These calculated values have been blurred a little, so none is exact

## hexagonal lanthana (P-3m1, No. 164), As_i migration, singly negative
approximate r2SCAN results
remark: The lowest form's or the saddle's largest moves, in the smaller cell and then in HSE06, add up to over 0.8 Å, so HSE06's value is less sure
energy barrier for migration within the (0 0 1) plane: 0.1 eV

## rocksalt magnesia (Fm-3m, No. 225), Mn_i migration, doubly positive, unpaired electrons: 5
approximate r2SCAN results
migration barrier in all three dimensions: 1.07 eV

## wurtzite zinc(II) oxide (P6_3mc, No. 186), interstitial vanadium diffusion, triply positive, unpaired electrons: 2
approximate HSE06 results
remark: In r2SCAN a form with the displaced host atom further from the guest, or the host further rearranged, lies up to 0.3 eV below the lowest compact form
migration barrier in all three dimensions: 1.01 eV

## BeO (P63mc), Pd migration by the interstitial mechanism, wurtzite, charge +2
approximate r2SCAN results
migration barrier in all three dimensions: 1.43 eV

## diamond-cubic silicon (Fd-3m, No. 227), Mg_i migration, doubly positive
approximate r2SCAN results
migration barrier in all three dimensions: 1.53 eV